compound & space group & functional & bulk modulus under hydrostatic loading [GPa] \\
\hline
SrCu2Zn3 & P6/mmm & ML-DFT (r2SCAN) & 74 \\
In$_{3}$Ga$_{2}$Fe$_{2}$Ir$_{2}$Pt$_{3}$ & Pmmn, no. 59 & ML-DFT (r2SCAN) & 162 \\
CrPtSe2F & P4/mmm & ML-DFT (r2SCAN) & 95 \\
La2Pr3W3N11 & C2 & ML-DFT (r2SCAN) & 126 \\
Y$_{2}$HfPt$_{8}$ & C2/m, no. 12 & ML-DFT (r2SCAN) & 185 \\
Sr$_{4}$CuGa$_{3}$ & Pmm2, no. 25 & ML-DFT (r2SCAN) & 30 \\
CaIn$_{4}$Si$_{2}$ & Cmce, no. 64 & ML-DFT (r2SCAN) & 48 \\
Ti4GeSi7 & I212121 & ML-DFT (r2SCAN) & 146 \\
BaLaPd$_{2}$Sb$_{2}$ & P-3m1, no. 164 & ML-r2SCAN+rVV10 & 68 \\
Sr3Al2Sb4 & Pnnm & ML-r2SCAN+rVV10 & 38 \\
TaPdTe$_{5}$ & Cmcm, no. 63 & ML-r2SCAN+rVV10 & 32 \\
LaHfTaO$_{6}$ & P-3m1, no. 164 & ML-DFT (r2SCAN) & 136 \\
Zr$_{2}$Zn$_{2}$Sn & Cmcm, no. 63 & ML-DFT (r2SCAN) & 113 \\
C$_{14}$H$_{14}$CdN$_{6}$O$_{3}$Mo$_{2}$ & C2/c, no. 15 & ML-r2SCAN+rVV10 & 15 \\
Li$_{5}$Ca$_{3}$Y$_{2}$Ga$_{6}$Sn$_{4}$ & Pnma, no. 62 & ML-DFT (r2SCAN) & 50 \\
Ir$_{2}$NMg & P4/mmm, no. 123 & ML-DFT (r2SCAN) & 245 \\